Estimates, from a fitted model

Columns: ML-estimated average volume per atom [Å³]; ML-estimated heat of formation [eV/atom]
SrTh(PO4)2 | 12.94 -3.32
Th15C19 [P-421c, no. 114] | 17.77 -0.52
USbP | 22.8 -0.84
AgTmU2O8 | 13.69 -3.05
Rb2NpCl6 | 30.3 -2.26
K4UN8S6O10 | 17.27 -0.98
PaF4 | 14.21 -4.04
NpPd2Sb2 | 21.4 -0.71
UAsC4H2O6 | 13.98 -1.24
Th3Sb4Rh3 | 22.8 -1.11
Cs2UF6 | 20.2 -3.62
Nd2CaTe2U2O14 [P-1] | 15.09 -2.88
Ho0.05U4.95Ge3 | 22.9 -0.42
KNpH2O8 | 13.47 -1.33
Ba2ThAg2Se5 | 28.0 -1.60
Th2Sn0.7Ge0.3 | 29.5 -0.60